# Predictions of a model fitted to DFT for real and hypothetical materials (not calculations)

ML-r2SCAN with HSE06 band edges predicts that V_Te in monoclinic Cu₂CdHfTeSe₃ (Cm) (defect formation energy minimized over growth conditions) (remark: further charges may be stable) has a formation energy with the Fermi level at midgap of 2.52 eV.

ML-r2SCAN with HSE06 band edges gives N_O in hexagonal Sr₃Ta₆Si₄O₂₆ (P6̄2m) (defect formation energy minimized over growth conditions) (remark: further charges may be stable) a formation energy with the Fermi level at midgap of 2.11 eV.

an ML model of the study of a defect (r2SCAN, against HSE06's band edges, with one trapped carrier's self-interaction removed) gives Ca_Sc in orthorhombic Sc₂TiO₅ (Cmc2₁) (remark: further charges may be stable) a formation energy of the defect with the Fermi level at mid-gap, under growth conditions that favour it of 1.07 eV.

ML-r2SCAN with HSE06 band edges gives S on O's site in CoTe6O13 (P-1) (in the growth that favours it most) (remark: further charges may be stable) a formation energy with the Fermi level at midgap of 3.37 eV.

ML-r2SCAN with HSE06 band edges gives K_Ca in orthorhombic CaGa₂S₄ (Fddd) (defect formation energy minimized over growth conditions) (remark: further charges may be stable) a formation energy with the Fermi level at midgap of -0.05 eV.

ML-r2SCAN with HSE06 band edges predicts that F on O's site in BaAl2O(BO3)2 (R32) (in the growth that favours it most) (remark: further charges may be stable) has a formation energy with the Fermi level at midgap of 0.69 eV.

ML-r2SCAN+rVV10 with HSE06 band edges predicts that Mg_Sc in monoclinic BiScS₃ (P2₁/m) (defect formation energy minimized over growth conditions) (remark: further charges may be stable) has a formation energy with the Fermi level at midgap of 0.11 eV.

ML-r2SCAN+rVV10 with HSE06 band edges predicts that Ag on Hg's site in MgHg3Se4 (P-43m) (in the growth that favours it most) (remark: further charges may be stable) has a formation energy with the Fermi level at midgap of 0.55 eV.

ML-r2SCAN with HSE06 band edges predicts that La on Ba's site in Ca2BaO3 (P-3m1) (in the growth that favours it most) (remark: further charges may be stable) has a formation energy with the Fermi level at midgap of -1.78 eV.

ML-r2SCAN with HSE06 band edges gives N on O's site in KLi2BO3 (P-1) (in the growth that favours it most) (remark: further charges may be stable) a formation energy with the Fermi level at midgap of 1.59 eV.

an ML model of the study of a defect (r2SCAN, against HSE06's band edges) gives Hᵢ in tetragonal Ba₃Ca₃SeO₉ (I4/mmm) (remark: further charges may be stable) a formation energy of the defect with the Fermi level at mid-gap, under growth conditions that favour it of 0.62 eV.

an ML model of the study of a defect (r2SCAN, against HSE06's band edges) gives K_Ba in rhombohedral Ba₃PbZrS₆ (R3̄c) (remark: further charges may be stable) a formation energy of the defect with the Fermi level at mid-gap, under growth conditions that favour it of -0.35 eV.

ML-r2SCAN with HSE06 band edges predicts that vanadium incorporated on the Y sublattice in triclinic SrY₂Si₃O₁₀ (P1̄) (defect formation energy minimized over growth conditions) (remark: further charges may be stable) has a formation energy with the Fermi level at midgap of 0.71 eV.

ML-r2SCAN+rVV10 with HSE06 band edges gives Se_As in monoclinic Ba₂Sr₃As₄ (P2₁/c) (defect formation energy minimized over growth conditions) (remark: further charges may be stable) a formation energy with the Fermi level at midgap of 0.25 eV.

an ML model of the study of a defect (r2SCAN, against HSE06's band edges) gives Hᵢ in tetragonal PdS (P4₂/m) (remark: further charges may be stable) a formation energy of the defect with the Fermi level at mid-gap, under growth conditions that favour it of 0.31 eV.

ML-r2SCAN with HSE06 band edges gives Al vacancy in AlTaO4 (P2/c) (in the growth that favours it most) (remark: further charges may be stable) a formation energy with the Fermi level at midgap of 2.36 eV.

ML-r2SCAN+rVV10 with HSE06 band edges predicts that Eu_Ba in orthorhombic Ba₂MgBi₂ (Cmc2₁) (defect formation energy minimized over growth conditions) (remark: further charges may be stable) has a formation energy with the Fermi level at midgap of 0.24 eV.

an ML model of the study of a defect (r2SCAN+rVV10, against HSE06's band edges) gives Br on Cl's site in KNaHCl (R3m) (remark: further charges may be stable) a formation energy of the defect with the Fermi level at mid-gap, under growth conditions that favour it of 0.21 eV.

ML-r2SCAN with HSE06 band edges predicts that Zn_Cu in orthorhombic ThCu₆Ge₂S₈ (Pbcm) (defect formation energy minimized over growth conditions) (remark: further charges may be stable) has a formation energy with the Fermi level at midgap of 0.84 eV.

ML-r2SCAN with HSE06 band edges gives Sb on Sn's site in Ta2RuPtSn2 (I-42d) (in the growth that favours it most) (remark: further charges may be stable) a formation energy with the Fermi level at midgap of 0.11 eV.

ML-r2SCAN with HSE06 band edges gives Te_Se in cubic BiRhSe (P2₁3) (defect formation energy minimized over growth conditions) (remark: further charges may be stable) a formation energy with the Fermi level at midgap of 0.10 eV.

ML-r2SCAN with HSE06 band edges gives Al_Sn in triclinic Cu₂ZnSnSeS₃ (P1) (defect formation energy minimized over growth conditions) (remark: further charges may be stable) a formation energy with the Fermi level at midgap of 0.39 eV.

ML-r2SCAN+rVV10 with HSE06 band edges gives Zr_La in monoclinic La₄N₂Se₃ (C2/c) (defect formation energy minimized over growth conditions) (remark: further charges may be stable) a formation energy with the Fermi level at midgap of 0.36 eV.

an ML model of the study of a defect (r2SCAN, against HSE06's band edges) gives Hᵢ in tetragonal MgAl₂GeN₄ (I4̄2m) (remark: further charges may be stable) a formation energy of the defect with the Fermi level at mid-gap, under growth conditions that favour it of 1.59 eV.

ML-r2SCAN with HSE06 band edges predicts that Cr_O in cubic Nd₃YO₆ (Ia3̄) (defect formation energy minimized over growth conditions) (remark: further charges may be stable) has a formation energy with the Fermi level at midgap of 1.75 eV.

ML-r2SCAN+rVV10 with HSE06 band edges gives Sᵢ in monoclinic Cs₂CaPaS₄ (P2/m) (defect formation energy minimized over growth conditions) (remark: further charges may be stable) a formation energy with the Fermi level at midgap of 1.04 eV.

ML-r2SCAN with HSE06 band edges gives Hg_In in cubic ordered In₀.₂₅Ga₀.₇₅P (P4̄3m) (defect formation energy minimized over growth conditions) (remark: further charges may be stable) a formation energy with the Fermi level at midgap of 0.40 eV.

ML-r2SCAN with HSE06 band edges gives Cl_O in orthorhombic Y₂O₃ (Pnma) (defect formation energy minimized over growth conditions) (remark: further charges may be stable) a formation energy with the Fermi level at midgap of 0.37 eV.

an ML model of the study of a defect (r2SCAN, against HSE06's band edges) predicts that interstitial P in Ag2CdSnTe4 (I-42m) (remark: further charges may be stable) has a formation energy of the defect with the Fermi level at mid-gap, under growth conditions that favour it of 2.11 eV.

ML-r2SCAN with HSE06 band edges predicts that Cl on O's site in SrLaGaSnO6 (P21) (in the growth that favours it most) (remark: further charges may be stable) has a formation energy with the Fermi level at midgap of 2.10 eV.

ML-r2SCAN+rVV10 with HSE06 band edges gives V_Sn in tetragonal Na₂HgSnTe₄ (I4̄) (defect formation energy minimized over growth conditions) (remark: further charges may be stable) a formation energy with the Fermi level at midgap of 1.67 eV.

ML-r2SCAN with HSE06 band edges gives La_Dy in hexagonal Dy₂O₃ (defect formation energy minimized over growth conditions) (remark: further charges may be stable) a formation energy with the Fermi level at midgap of 1.04 eV.